Al2B5 (space group Cmcm) by ML-DFT-r2SCAN → shear modulus G 111 GPa
orthorhombic Hf14Sc2CoIr3 (space group No. 63) by ML-DFT-r2SCAN → shear modulus G 49.0 GPa
hexagonal In2W2N3 (space group No. 194) by ML-DFT-r2SCAN → shear modulus G 87 GPa
trigonal Cd3Mg2Au2Sb4 (space group No. 164) by ML-DFT-r2SCAN → shear modulus G 16.4 GPa
tetragonal CaLaMg2Si4 (space group No. 123) by ML-DFT-r2SCAN → shear modulus G 44.2 GPa
orthorhombic TbAuAl (space group No. 62) by ML-DFT-r2SCAN → shear modulus G 47.1 GPa
CaSc8Si9 (space group Cmcm) by ML-DFT-r2SCAN → shear modulus G 72 GPa
monoclinic K3Ti2AsS11 (space group No. 9) by ML-DFT-r2SCAN → shear modulus G 8.9 GPa
monoclinic SnNb8O21 (space group No. 13) by ML-DFT-r2SCAN → shear modulus G 61 GPa
tetragonal Ti4RhY3 (space group No. 139) by ML-DFT-r2SCAN → shear modulus G 32.4 GPa
tetragonal YCu2Si2 (space group No. 139) by ML-DFT-r2SCAN → shear modulus G 81 GPa
monoclinic Sc7TaPd2Au9 (space group No. 8) by ML-DFT-r2SCAN → shear modulus G 40.5 GPa
trigonal Pa2NpO6 (space group No. 164) by ML-r2SCAN+U → shear modulus G 85 GPa
Cr5Cu2Sb3Pt25 (space group Cmmm) by ML-DFT-r2SCAN → shear modulus G 76 GPa
TbHf2Pt3Zn2Bi (space group P-4m2) by ML-DFT-r2SCAN → shear modulus G 43.4 GPa
Mg2Ag5Au5 (space group C2/m) by ML-DFT-r2SCAN → shear modulus G 29.3 GPa
CaSi14As51Rh4 (space group P-1) by ML-DFT-r2SCAN → shear modulus G 29.4 GPa
tetragonal Po5ZnI (space group No. 123) by ML-DFT-r2SCAN → shear modulus G 9.4 GPa
monoclinic Fe4Si3SbTe4As3Rh (space group No. 5) by ML-r2SCAN+rVV10 → shear modulus G 55 GPa
triclinic CsScS2 (space group No. 1) by ML-DFT-r2SCAN → shear modulus G 9.4 GPa
tetragonal RbSc4Zn14Pd (space group No. 97) by ML-DFT-r2SCAN → shear modulus G 34.7 GPa
BiSc3Ti5O16 (space group C2/m) by ML-DFT-r2SCAN → shear modulus G 70 GPa
tetragonal La3Hf2N6 (space group No. 139) by ML-DFT-r2SCAN → shear modulus G 70 GPa
orthorhombic Nb6AgTe (space group No. 63) by ML-r2SCAN+D4 → shear modulus G 34.8 GPa
rhombohedral Al3Sn4BO14 (space group No. 160) by ML-DFT-r2SCAN → shear modulus G 97 GPa
Sc4Cr3GaO8 (space group C2/c) by ML-r2SCAN+U+rVV10 → shear modulus G 68 GPa
hexagonal Ce3CrIn2S6O3 (space group No. 176) by ML-DFT-r2SCAN → shear modulus G 38.0 GPa
hexagonal AsI2 (space group No. 194) by ML-DFT-r2SCAN → shear modulus G 5.9 GPa
cubic Sc3Gd5O12 (space group No. 230) by ML-DFT-r2SCAN → shear modulus G 50 GPa
CsGdZnSe3 (space group I222) by ML-r2SCAN+rVV10 → shear modulus G 17.8 GPa
tetragonal BaLiGe (space group No. 139) by ML-DFT-r2SCAN → shear modulus G 16.6 GPa
monoclinic ordered Zn0.125Hg0.875I2 (space group No. 12) by ML-r2SCAN+rVV10 → shear modulus G 6.4 GPa